Surrogate-model predictions

crystal & theory & remark & work of separation [J m-2] \\
\hline
P6/mmm NbB2(10-11) on Pnma GdAlO3(001) & estimated r2SCAN+rVV10 & this method failed a lab check: work of separation & 1.65 \\